Machine-learning estimates, not calculations

AgMg(110) bonded to VSi-terminated V3Si(001) by ML-r2SCAN+rVV10 (remark: this method has passed no lab check, and failed one on pairs that react) → interfacial cleavage energy 2.58 J m⁻²
cubic RuAl(110) on tetragonal PbTiO3(100) by ML-r2SCAN+rVV10 (remark: this method failed a lab check: work of separation) → work of separation (WoS) 1.94 J m⁻²
WC-type ZrTe(10-11) on trigonal Ge2As2Te5(0001) by ML-r2SCAN+rVV10 (remark: this method failed a lab check: work of separation) → work of separation (WoS) 1.62 J m⁻²
P4/mmm CuAu(110) on I41/amd YVO4(110) by ML-r2SCAN+rVV10 (remark: this method failed a lab check: work of separation) → work of separation (WoS) 0.77 J m⁻²
CsCl-type HoHg(100) on hexagonal CdSe(10-10) by ML-r2SCAN+rVV10 (remark: this method failed a lab check: work of separation) → work of separation (WoS) 1.85 J m⁻²
cubic HoTl(110) on bcc Mo(100) by ML-r2SCAN+rVV10 → work of separation (WoS) 3.47 J m⁻²
hexagonal Nb3Se4(10-10) on tetragonal Ag4SiO4(110) by ML-r2SCAN+rVV10 (remark: this method failed a lab check: work of separation) → work of separation (WoS) 1.84 J m⁻²
Na(110) bonded to SnO2(100) by ML-r2SCAN+rVV10 (remark: this method failed a lab check: a work of adhesion's change between two substrates) → interfacial cleavage energy 1.56 J m⁻²